Rough figures, taken from calculations and perturbed at random.

Note that the approximate r2SCAN metastable transition level (4+/3+) above Ev for a S–Lu defect pair (S(O)–Lu(Hf)) in monoclinic HfO2 (P21/c, #14) (remark: a level of Lu_Hf–S_O may be missing) is -0.03 eV.
For the metastable acceptor level (0/-) above Ev for a Zr–Mg defect pair (Zr(Hf)–Mg(Hf)) in baddeleyite-type HfO2, the approximate r2SCAN value is 0.3 eV.
For the metastable triple donor level (3+/2+) above Ev for C incorporated on the O sublattice (C(O)) in rutile SnO2, the approximate HSE06 value is about 0.97 eV.
With exchange and correlation described by approximate HSE06, the metastable double acceptor level (-/2-) above Ev for a Mg–F defect pair (Mg(Sc)–F(O)) in cubic Sc2O3 (Ia-3, #206) (remark: a level of F_O–Mg_Sc(-2) may be missing) is 5.74 eV.
The approximate r2SCAN prediction for the metastable acceptor level (0/-) above Ev of a Ga–F defect pair (Ga(Al)–F(O)) in corundum (Al2O3) is 5.96 eV.
Going by approximate HSE06, the metastable acceptor level (0/-) above Ev for a H–Sc defect pair (H(i)–Sc(Al)) in wurtzite AlN should be 1.78 eV.
Within the approximate r2SCAN approximation, the metastable double donor level (2+/+) above Ev for an Y–N defect pair (Y(La)–N(O)) in hexagonal La2O3 (P-3m1, #164) (remark: the host may rearrange around N_O–Y_La(+2)) takes the value about 1.51 eV.
In the case of a N–F defect pair (N(O)–F(O)) in rocksalt MgO (remark: F_O–N_O(+4) may not be converged), the metastable transition level (4+/3+) above Ev from approximate r2SCAN is -1.43 eV.
Q: What is the approximate r2SCAN metastable triple donor level (3+/2+) above Ev for a Nb–N defect pair (Nb(Hf)–N(O)) in m-HfO2? A: about 0.76 eV.
Next is an Al–Al defect pair (Al(Si)–Al(Si)) in ZrSiO4 (I41/amd, #141), where approximate HSE06 puts the metastable acceptor level (0/-) above Ev at about 1.72 eV.
Result for a vacancy–B defect pair (Va(As)–B(Ga)) in ZB GaAs (remark: the host may rearrange around B_Ga–v_As(-1); B_Ga–v_As can rearrange into a lower defect), approximate HSE06 level, metastable acceptor level (0/-) above Ev: about 0.87 eV.
With exchange and correlation described by approximate r2SCAN, the metastable double acceptor level (-/2-) above Ev for a N–B defect pair (N(As)–B(Ga)) in zincblende GaAs (F-43m, #216) (remark: B_Ga–N_As(-2) has rearranged away from the named sites) is about -0.13 eV.
With exchange and correlation described by approximate HSE06, the metastable transition level (5-/6-) above Ev for B on Be's site next to Li on Be's site in wurtzite BeO (P63mc) (remark: B_Be–Li_Be(-6) can rearrange into a lower defect; some electrons of B_Be–Li_Be(-6) may be the host's own; B_Be–Li_Be(-6) may not be converged) is 9.17 eV.
The approximate r2SCAN functional places the metastable donor level (+/0) above Ev for S on O's site next to a vacancy of Si in alpha-quartz SiO2 (P3221) at about 2.0 eV.
Checked the approximate r2SCAN metastable donor level (+/0) above Ev for a H–H defect pair (H(i)–H(i)) in cubic Y2O3 and got 0.30 eV.
Note that the approximate HSE06 metastable donor level (+/0) above Ev for a N–Ca defect pair (N(O)–Ca(Al)) in alpha-Al2O3 is 1.0 eV.
The approximate r2SCAN data give the metastable acceptor level (0/-) above Ev for a P–Hf defect pair (P(Si)–Hf(Si)) in β-Si3N4 as about 2.85 eV.
The value we adopt for the approximate HSE06 metastable double acceptor level (-/2-) above Ev of F on O's site next to a vacancy of Hf in HfZrO4 (Pc, an ordered alloy) (remark: F_O–v_Hf can rearrange into a lower defect) is 1.96 eV.
